Estimates, from a fitted model

For each compound: ML-estimated highest phonon frequency [cm⁻¹]; ML-estimated Debye temperature [K]; ML-estimated mean atomic volume [Å³/atom]
InFeI3: 229, 120, 35
TiW2O8: 1040, 340, 16.6
Ta2Li3GeS11: 513, 260, 21
Sn3Sb4: 146, 200, 30
Fe0.5Mn0.5Se: 260, 200, 22
Rb0.91Ca0.02Mn0.09Cd0.01FeS1.98: 421, 210, 26
CaMg0.82Fe0.18TiO4: 770, 630, 11.2
CaBa3Te2O9: 763, 380, 15.1
NaAg3Pt2O6: 620, 240, 13.1
MoCdBa2Se6: 306, 190, 28
InGeTe: 254, 180, 30
Ag8TeO6: 596, 170, 15.4
Sr3CaN2O: 523, 370, 19.7
AgTmSe2: 189, 200, 24
MnCu2Ge4Bi2Te10: 239, 160, 28
Ca0.33Ti1.9B0.1O5: 936, 600, 11.4